Output of a DFT surrogate for known or invented materials (not calculations).

Calculations on Ru3Pt [I4/mmm] with ML-r²SCAN yield an average linear thermal expansion coefficient at 300 K of 7.5 10⁻⁶/K.

Calculations on Sc2(CN2)3 [P63/mcm] with ML-r2SCAN, quasi-harmonic to first order yield a direction-averaged linear expansion coefficient α_L(300 K) computed with the r2SCAN functional of 5.2 10⁻⁶/K.

With ML-r2SCAN+rVV10, we obtain for KAgNpS3 [Cmcm] an average linear thermal expansion coefficient at 300 K of 17.8 10⁻⁶/K.

Calculations on Pd7AuGe2 [C2/m] with ML-r²SCAN yield an average linear thermal expansion coefficient at 300 K of 13.5 10⁻⁶/K.

With ML-r2SCAN, quasi-harmonic to first order, we obtain for WRe4C3 [P-6m2] a direction-averaged linear expansion coefficient α_L(300 K) computed with the r2SCAN functional of 4.2 10⁻⁶/K.

Calculations on CdZn3Se4 [P-43m] with ML-r²SCAN yield an average linear thermal expansion coefficient at 300 K of 7.3 10⁻⁶/K.

With ML-r2SCAN, quasi-harmonic to first order, we obtain for RuCo3 [I4/mmm] a direction-averaged linear expansion coefficient α_L(300 K) computed with the r2SCAN functional of 10.5 10⁻⁶/K.

Calculations on La21Y3Si32 [R3] with ML-r²SCAN yield an average linear thermal expansion coefficient at 300 K of 10.2 10⁻⁶/K.

With ML-r2SCAN+rVV10, we obtain for La4CoBi2 [I4/mmm] an average linear thermal expansion coefficient at 300 K of 11.1 10⁻⁶/K.

Calculations on Ba3BiN6 [Pm-3] with ML-r2SCAN, quasi-harmonic to first order yield a direction-averaged linear expansion coefficient α_L(300 K) computed with the r2SCAN functional of 17.3 10⁻⁶/K.

With ML-r2SCAN, quasi-harmonic to first order, we obtain for CsC4 [R-3m] a direction-averaged linear expansion coefficient α_L(300 K) computed with the r2SCAN functional of 17.9 10⁻⁶/K.

With ML-r²SCAN, we obtain for TiFe6Ru [P63/mmc] an average linear thermal expansion coefficient at 300 K of 9.9 10⁻⁶/K.

Calculations on ScNi4 [Cmmm] with ML-r2SCAN, quasi-harmonic to first order yield a direction-averaged linear expansion coefficient α_L(300 K) computed with the r2SCAN functional of 11.0 10⁻⁶/K.

Calculations on BaPbTi2O6 [R3m] with ML-r2SCAN, quasi-harmonic to first order yield a direction-averaged linear expansion coefficient α_L(300 K) computed with the r2SCAN functional of 10.1 10⁻⁶/K.

With ML-r2SCAN, quasi-harmonic to first order, we obtain for Ga2HfTe5 [Cmcm] a direction-averaged linear expansion coefficient α_L(300 K) computed with the r2SCAN functional of 14.3 10⁻⁶/K.

Calculations on PbB12H12 [P31c] with ML-r2SCAN, quasi-harmonic to first order yield a direction-averaged linear expansion coefficient α_L(300 K) computed with the r2SCAN functional of 22.2 10⁻⁶/K.

Calculations on YMnB [I4mm] with ML-r2SCAN, quasi-harmonic to first order yield a direction-averaged linear expansion coefficient α_L(300 K) computed with the r2SCAN functional of 9.4 10⁻⁶/K.

Calculations on Ba6Ag2P [P21/c] with ML-r2SCAN, quasi-harmonic to first order yield a direction-averaged linear expansion coefficient α_L(300 K) computed with the r2SCAN functional of 17.7 10⁻⁶/K.

With ML-r2SCAN, quasi-harmonic to first order, we obtain for VFe3Si2 [P-3m1] a direction-averaged linear expansion coefficient α_L(300 K) computed with the r2SCAN functional of 8.1 10⁻⁶/K.

With ML-r²SCAN, we obtain for Ca3Mg4Sc4Co3N7 [P4mm] an average linear thermal expansion coefficient at 300 K of 9.9 10⁻⁶/K.

Calculations on FeCoSi2Ge2 [Fm-3m] with ML-r2SCAN, quasi-harmonic to first order yield a direction-averaged linear expansion coefficient α_L(300 K) computed with the r2SCAN functional of 11.0 10⁻⁶/K.

Calculations on Ti6GaC4 [Pmmn] with ML-r2SCAN, quasi-harmonic to first order yield a direction-averaged linear expansion coefficient α_L(300 K) computed with the r2SCAN functional of 6.3 10⁻⁶/K.

Calculations on Y8P3NSe4 [R-3m] with ML-r2SCAN, quasi-harmonic to first order yield a direction-averaged linear expansion coefficient α_L(300 K) computed with the r2SCAN functional of 10.4 10⁻⁶/K.

With ML-r2SCAN, quasi-harmonic to first order, we obtain for Tb4TiS8 [R-3m] a direction-averaged linear expansion coefficient α_L(300 K) computed with the r2SCAN functional of 14.0 10⁻⁶/K.

Calculations on ScTiOF5 [P1] with ML-r2SCAN, quasi-harmonic to first order yield a direction-averaged linear expansion coefficient α_L(300 K) computed with the r2SCAN functional of 20.6 10⁻⁶/K.

With ML-r2SCAN, quasi-harmonic to first order, we obtain for La2MnN4 [Pnma] a direction-averaged linear expansion coefficient α_L(300 K) computed with the r2SCAN functional of 9.4 10⁻⁶/K.

Calculations on Au2Ge [Pbcn] with ML-r2SCAN, quasi-harmonic to first order yield a direction-averaged linear expansion coefficient α_L(300 K) computed with the r2SCAN functional of 18.2 10⁻⁶/K.

With ML-r2SCAN, quasi-harmonic to first order, we obtain for YNiPd3 [Cmmm] a direction-averaged linear expansion coefficient α_L(300 K) computed with the r2SCAN functional of 12.0 10⁻⁶/K.

With ML-r²SCAN, we obtain for MgPt2Au8 [C2/m] an average linear thermal expansion coefficient at 300 K of 15.4 10⁻⁶/K.

With ML-r²SCAN, we obtain for La6TeC13 [R3m] an average linear thermal expansion coefficient at 300 K of 8.1 10⁻⁶/K.

With ML-r²SCAN, we obtain for Ti2NbC [R-3m] an average linear thermal expansion coefficient at 300 K of 6.3 10⁻⁶/K.

With ML-r2SCAN, quasi-harmonic to first order, we obtain for ScHfAl2 [Cmmm] a direction-averaged linear expansion coefficient α_L(300 K) computed with the r2SCAN functional of 9.8 10⁻⁶/K.